Machine-learning estimates, not calculations

We ran ML-r²SCAN+rVV10 on a hexagonal Mn5Ge3 (10-10)/B2 ErMg (100) stack and found that its work of separation is 2.7 J/m².